Estimates, from a fitted model

compound | ML-estimated band-gap energy [eV]
K2HfF2(TeO3)2 4.11
GaN0.89P0.11 2.84
MgIn1.96Ga0.04SnAs4 0.79
Ga0.9Al0.1P 2.28
Na2CaCl4 7.61
BeCu2GeO4 2.14
Gd2Zr2Se2O5 [I4/mmm] 2.42
I0.95Cl0.05 1.22
Cu0.03Ag0.97C4N3 3.97
CaSn(InO3)2 3.57
Tl0.8Ga0.67Sn0.33Se2 1.72
Tb0.75Dy0.25Bi2BrO4 2.33
GaN0.9P0.1 2.87
La2NiO3.735S0.415 2.65
ZnIn8Se13 1.65
In2Se0.99S2.01 1.97